Output of a DFT surrogate for materials that may not exist:

ML-r2SCAN run on TiAl on 6H-SiC(000-1) finished: interface energy = 0.66 J/m²
ML-r2SCAN run on Ge(110) with a ZrSi2 overlayer finished: interface energy = 0.68 J/m²
ML-r2SCAN run on AlN(10-10) with a BePd overlayer finished: interface energy = 1.88 J/m²
ML-r2SCAN run on AlGaSb2(001) with a Fe overlayer finished: interface energy = 3.27 J/m²
ML-r2SCAN run on GaP(001) with a Mo2N overlayer finished: interface energy = 1.18 J/m²
ML-r2SCAN run on diamond(001) with a W5Si3 overlayer finished: interface energy = 4.13 J/m²
ML-r2SCAN run on In2AsP(001) with an Au3In overlayer finished: interface energy = 0.39 J/m²
ML-r2SCAN run on ZnO(10-10) with a WGe2 overlayer finished: interface energy = 1.49 J/m²
ML-r2SCAN run on CdZnTe2(110) with a NiSi overlayer finished: interface energy = 1.33 J/m²
ML-r2SCAN run on ZnTe(001) with a TiGe2 overlayer finished: interface energy = 0.96 J/m²
ML-r2SCAN run on GaN(10-10) with a Mg2Er overlayer finished: interface energy = -1.16 J/m²
ML-r2SCAN run on MgEr on Ga2AsP(001) finished: interface energy = -1.93 J/m²
ML-r2SCAN run on AlN(10-10) with a ZrSi2 overlayer finished: interface energy = 1.85 J/m²
ML-r2SCAN run on InGaP2(001) with a VSb2 overlayer finished: interface energy = 0.69 J/m²
ML-r2SCAN run on SiGe(110) with an YGe overlayer finished: interface energy = 0.75 J/m²
ML-r2SCAN run on BP(001) with a NbB overlayer finished: interface energy = 2.05 J/m²
ML-r2SCAN run on ZnO(000-1) with a Nb3Ga overlayer finished: interface energy = -1.52 J/m²
ML-r2SCAN run on CrP2 on AlGaSb2(110) finished: interface energy = 1.17 J/m²
ML-r2SCAN run on NiSb on GaAs(110) finished: interface energy = 0.90 J/m²
ML-r2SCAN run on Si(001) with a HfGa3 overlayer finished: interface energy = 1.05 J/m²
ML-r2SCAN run on diamond(001) with a HfGa2 overlayer finished: interface energy = 3.75 J/m²
ML-r2SCAN run on InAlP2(001) with a RhBi overlayer finished: interface energy = 0.47 J/m²
ML-r2SCAN run on AlN(000-1) with a Eu overlayer finished: interface energy = 1.08 J/m²
ML-r2SCAN run on YS on ZnSe(001) finished: interface energy = -0.75 J/m²